{"compound": "ZrO2(100) (P42/nmc)/Cu2WS4(001) (I-42m) interface", "method": "ML-r²SCAN+rVV10 with HSE06 band edges", "valence-band offset (film minus the substrate) [eV]": -0.3}
{"compound": "LaOF(001) (P4/nmm)/ThOSe(001) (P4/nmm) interface", "method": "ML-r²SCAN+rVV10 with HSE06 band edges", "valence-band offset (film minus the substrate) [eV]": -1.9}
{"compound": "Cmcm InBr(110) on P-4m2 AlGaAs2(100) [zincblende (110)]", "method": "ML-r²SCAN+rVV10 with HSE06 band edges", "valence-band offset (film minus the substrate) [eV]": -0.2}
{"compound": "Ba2ZnO3(010) (C2/c)/LaCuO2(01-12) (R-3m) interface", "method": "ML-r²SCAN+rVV10 with HSE06 band edges", "valence-band offset (film minus the substrate) [eV]": 0.2}